Predictions of a model fitted to DFT for known or invented materials (not simulated directly).

[ML-r2SCAN+rVV10] bilayer CuTeBr (remark: this method failed a lab check): work of adhesion = 0.318 J/m^2
[ML-r²SCAN] MgPt7In2P2 in I4/mmm: E_form = -0.62 eV per atom